formula  space group  case  functional  remark  result
SrSc2O4  Cmcm  scandium-on-strontium antisite  ML-r2SCAN with HSE06 band edges  further charges may be stable  (+1/0) CTL above the VBM 4.42 eV
Zr15NbO32  P1  -  ML-HSE06 hybrid DFT  -  high-frequency relative permittivity 4.69
a-SiO2/a-HfO2 heterostructure with a ternary oxide interlayer of 50 cation% Ta and 50 cation% In  -  -  ML-r2SCAN meta-GGA  a learned potential made the glass; this method failed a lab check; the HfO2 is largely crystalline  change in threshold voltage -0.124 V
Lu3IrRh2O9  R-3  -  ML-r2SCAN+U  -  E_form -2.36 eV atom⁻¹
Al2V3O6  C2/m  -  ML-r2SCAN+U  -  high-frequency relative permittivity 4.61
HfPd8Sb2  Immm  -  ML-r2SCAN meta-GGA  -  ω_p 3.55 eV
Sc2O3-doped TiO2 glass (19 mol% Sc2O3)  -  -  ML-r2SCAN+rVV10  a learned potential made the glass  modulus of elasticity in tension 129 GPa
Rb2NaMnF6  I4/mmm  -  ML-r2SCAN+U  -  hole effective mass 7.5 m_e
Im-3m Li(110) on P63mc AlN(11-20)  -  -  ML-r2SCAN+rVV10 with HSE06 band edges  this method failed a lab check  Schottky barrier Φ_n 2.41 eV
HgGa4P4Se  R3m  lithium substitutional on mercury, in the growth that favours it most  ML-r2SCAN with HSE06 band edges  further charges may be stable  E_form (E_F at midgap) 0.08 eV
Pr3Y5GaSe11  P4/nmm  -  ML-r2SCAN meta-GGA  -  compression modulus 67 GPa
β-In0.25Ga1.75O3/β-Al1.5In0.5O3 on β-Al0.5Ga1.5O3(010)  -  -  an ML model of a dielectric-dependent hybrid+SOC  this method failed a lab check  VBM of β-In0.25Ga1.75O3 relative to β-Al1.5In0.5O3 0.21 eV
Tl4USe4  C2/m  -  ML-r2SCAN meta-GGA  -  G-modulus 10.0 GPa
InNi7OsAu6  P-6m2  -  ML-r2SCAN meta-GGA  -  ω_p 3.71 eV
NO2  Fm-3m  -  ML-GGA-PBEsol  -  compression modulus 27.7 GPa
C2/m TaAs2(100) on Fd-3m C(100)  -  -  ML-r2SCAN+rVV10 with HSE06 band edges  this method failed a lab check  Schottky barrier Φ_n 4.24 eV
film of TiCo3 on SiGe(110)  -  -  ML-r2SCAN with HSE06 band edges  this method failed a lab check  Schottky barrier Φ_n 0.62 eV
Cs4GdGa3H4N4  F222  -  ML-HSE06 hybrid DFT  -  estimated electronic band gap 2.99 eV
La3Ni2Sn4  C2/m  -  ML-r2SCAN meta-GGA  -  E_form -0.72 eV atom⁻¹
CdGa2SeS3  P1  interstitial Se, in the growth that favours it most  ML-r2SCAN+rVV10 with HSE06 band edges  further charges may be stable  E_form (E_F at midgap) 1.85 eV
Ca3Fe2W2O12  Pm  (110) face  ML-r2SCAN+U+rVV10  -  surface energy 1.35 J/m2
Ge54Hf42Ag4 glass  -  -  ML-r2SCAN with HSE06's shift  a learned potential made the glass; this method failed a lab check  estimated optical band gap (Tauc) 2.21 eV
Cr8C7  P4_332  neutral chromium vacancy, Cr-rich  ML-r2SCAN meta-GGA  -  E_form 2.18 eV
Be3SSe2  Cmc2_1  -  ML-r2SCAN+rVV10, without spin-orbit coupling, averaged at 300 K, over all directions  -  avg. m_h* 0.69 m_e
film of PtSn4 on CdS(0001)  -  -  ML-r2SCAN with HSE06 band edges  this method failed a lab check  Schottky barrier Φ_n 0.23 eV
Sc2SO2  Immm  (011) face, from the bulk band edges  ML-r2SCAN+rVV10  -  ionization potential (IP) 6.13 eV
film of Ti2Ga on AlAs(001)  -  -  ML-r2SCAN with HSE06 band edges  this method failed a lab check  Schottky barrier Φ_n 0.76 eV
Ge57Se35In8 glass  -  -  ML-r2SCAN meta-GGA  a learned potential made the glass  total dielectric constant (electronic + ionic) 23.8
Mn8GeSi7  P-1  silicon vacancy migration, path: the easiest  ML-r2SCAN on a learned potential's paths  -  migration barrier 0.76 eV
C  P6_3/mmc  palladium dissolved at low concentration  ML-r2SCAN+rVV10  -  enthalpy of solution from the pure element 6.15 eV
amorphous W95Mo5 oxide  -  -  ML-r2SCAN+rVV10  a learned potential made the glass  modulus of elasticity in tension 39.7 GPa
GeLa2Se4  Fd-3m  Ge on La's site  ML-HSE06 hybrid DFT  further charges may be stable  (0/-1) CTL above the VBM 0.39 eV